ML estimates for possibly hypothetical materials:

We ran ML-r²SCAN on DyAu2Pd intermetallic (P4/mmm, tetragonal) and found that its ⟨ε$_{2}$^inter⟩ (800–2500 nm) is 20.2.